Estimates, from a fitted model

# ML-estimated band gap [eV]; ML-estimated total thermal conductivity [W/(m K)]; ML-estimated bulk modulus [GPa]
Li2LaAgCl6: 5.10, 0.56, 32.4
As8S6.885O1.215: 2.20, 1.12, 12.4
Bi0.4Sb1.6Se3: 0.95, 0.67, 35.1
InBi0.4Sb0.6S3: 1.51, 0.71, 38.4
orthorhombic Rb2Sb [Pnma]: 0.66, 0.65, 14.9
LaScS3: 2.20, 1.75, 79
KY2InS5: 2.55, 1.76, 49.7
Co2.95In0.05O4: 1.48, 10.0, 215
As2BiSe6Tl: 0.97, 0.51, 30.2
CsInSn2O6: 3.26, 4.28, 123
Ge0.89O0.11: 0.76, 5.5, 63
CaTe0.52Mo0.48O4: 3.75, 2.49, 87
Y2MgMnO6: 2.47, 3.10, 171
Hg0.95Cd0.05O: 2.17, 1.91, 49.5
P0.1As0.9O1.01: 3.24, 1.91, 21.5
AgBiMoO4: 2.07, 1.24, 61